Machine-learned estimates follow: all values approximate what the named method would give, and none is a calculation or measurement. Some random noise has been added.

Here the interface segregation energy (referenced to the dopant inside the semiconductor, negative if the best interface site attracts it) for one vanadium atom in an interstitial position at the Si(001) face beneath a layer of HfZn2 (relaxed from COD 7221109) (remark: an idealized interface) is given by surrogate r2SCAN meta-GGA as about -2.6 eV.
The table lists the surrogate r2SCAN meta-GGA interface segregation energy for the ScSb (relaxed from COD 1527139)/Ge(001) interface with an interstitial hafnium atom (remark: an idealized interface) as -2.46 eV.
Modelling interstitial molybdenum at an interface site in the Zr5Ge3 (Mn5Si3 type)/Si(110) stack (remark: an idealized interface) with surrogate r2SCAN meta-GGA, one finds that the dopant segregation energy (best interface site relative to the semiconductor interior, negative if the interface is preferred) is about -2.79 eV.
Property: segregation energy (minimum dopant energy over interface sites minus its energy within the semiconductor); system: the RhSb/Si(001) heterointerface hosting the Se_Si substitutional defect (remark: an idealized interface); surrogate r2SCAN meta-GGA value: -2.3 eV.
In this work, the bulk-to-interface segregation energy for substitutional sulfur at the boundary between Si(110) and a film of AuZn (remark: an idealized interface) at the surrogate r2SCAN meta-GGA level is -1.9 eV.
What does surrogate r2SCAN meta-GGA give for the interface segregation energy (lowest-energy interface site minus semiconductor bulk site) of the Mo_i defect at the interface of Gd on Si(001) (remark: an idealized interface)? -3.2 eV.
For the nitrogen interstitial in the interfacial region of PdGe/Si(001) (remark: an idealized interface), the dopant segregation energy (best interface site relative to the semiconductor interior, negative if the interface is preferred) expected from surrogate r2SCAN meta-GGA is -1.0 eV.
In the case of the C_Si substitutional defect at the buried interface of Sn-covered Si(110) (remark: an idealized interface), the interface segregation energy (referenced to the dopant inside the semiconductor, negative if the best interface site attracts it) from surrogate r2SCAN meta-GGA is -0.5 eV.
